Machine-learning estimates, not calculations

1. polar orthorhombic HfO2, Ti in place of one Hf atom beside Ag replacing a Hf atom: surrogate HSE06 (remark: shallow levels aren't counted) transition level below conduction band (-3/-4) 1.72 eV